Surrogate-model predictions

With estimated r²SCAN+rVV10, we obtain for an YNi2(111) (Fd-3m)/GdAlO3(110) (Pnma) stack (remark: this method failed a lab check: work of separation) a work of separation of 2.6 J/m².
With estimated r²SCAN+rVV10, we obtain for P42/mnm TaO2(110) on C2/m MgV2O6(10-1) (remark: this method failed a lab check: work of separation) a work of separation of 1.5 J/m².
Calculations on Pm-3m Pd3Sn(110) on I-42d CuGaSe2(110) with estimated r²SCAN+rVV10 (remark: this method failed a lab check: work of separation) yield a work of separation of 1.6 J/m².
Calculations on a TiRe(110) (Pm-3m)/Gd2O3(110) (Ia-3) stack with estimated r²SCAN+rVV10 (remark: this method failed a lab check: work of separation) yield a work of separation of 2.4 J/m².
With estimated r²SCAN+rVV10, we obtain for a TbMg(111) (Pm-3m)/LiBr(100) (Fm-3m) stack (remark: this method failed a lab check: work of separation) a work of separation of 0.7 J/m².
Calculations on a MoB(001) (I4_1/amd)/Pt3Ge(112) (I4/mcm) stack with estimated r²SCAN+rVV10 yield a work of separation of 3.6 J/m².
Calculations on a CrB(021) (Cmcm)/TiSi(210) (Pnma) stack with estimated r²SCAN+rVV10 yield a work of separation of 4.5 J/m².
Calculations on a Sn(101) (I4_1/amd)/SrSi6N8(110) (Imm2) stack with estimated r²SCAN+rVV10 (remark: this method failed a lab check: work of separation) yield a work of separation of 1.6 J/m².
Calculations on a TaB(010) (Cmcm)/Mo(100) (Im-3m) stack with estimated r²SCAN+rVV10 yield a work of separation of 8 J/m².
With estimated r²SCAN+rVV10, we obtain for Fm-3m Rh(111) on Pna21 ZnCl2(110) (remark: this method failed a lab check: work of separation) a work of separation of 0.9 J/m².
Calculations on Cmce Ga(100) on P-3m1 CaMg2As2(10-11) with estimated r²SCAN+rVV10 (remark: this method failed a lab check: work of separation) yield a work of separation of 0.8 J/m².
Calculations on P-3m1 Ti2O(0001) on R-3m B13C2(0001) with estimated r²SCAN+rVV10 yield a work of separation of 6.1 J/m².